Machine-learning estimates, not calculations

Q: What does ML-predicted HSE give for Cl on the O site paired with the Cr interstitial in α-tin monoxide [#129] (remark: shallow levels aren't counted)?
A: The (+3/+2) charge transition level above the VBM is 0.22 eV.

Task: estimate the surrogate r²SCAN result for interstitial Ti (Tiᵢ) diffusion in zinc-blende cadmium telluride (charge state +3).
Answer: migration barrier 1.15 eV

Task: estimate the ML-predicted HSE result for a vacant O site paired with the Cr interstitial in low quartz (silica) (remark: shallow levels aren't counted).
Answer: (0/−1) charge transition level above the VBM 7.1 eV

Q: What does ML-HSE give for P on O's site next to Ti on Hf's site in monoclinic HfO2 [P21/c]?
A: The binding energy E_b ((P_O-Ti_Hf) (q = +7) formed from P_O (q = +7) + Ti_Hf (q = 0), energy released on pairing) is 1.13 eV.

Task: estimate the ML-predicted HSE result for substitutional Pd paired with substitutional Pt in c-silicon (remark: shallow levels aren't counted).
Answer: (+2/+1) charge transition level above the VBM 0.06 eV

Q: What does ML-HSE give for vacancy-assisted diffusion of substitutional Ag on Zn sites in zinc-blende ZnSe (charge state -3)?
A: The migration barrier is 1.38 eV.

Q: What does estimated r²SCAN give for vacancy-assisted diffusion of substitutional Ni on Zr sites in tetragonal zirconium dioxide (charge state -2)?
A: The migration barrier is 3.19 eV.

Q: What does ML-HSE give for Ti migration by the interstitial mechanism in SiC [F-43m] (3C, charge +2)?
A: The migration barrier is 2.41 eV.